Surrogate-model predictions (not first-principles results):

A dilute solid solution of sulfur in carbon (C) (P63/mmc) was studied in ML-r2SCAN+rVV10, where its ΔH_sol (elemental solute reference) equals 4.54 eV.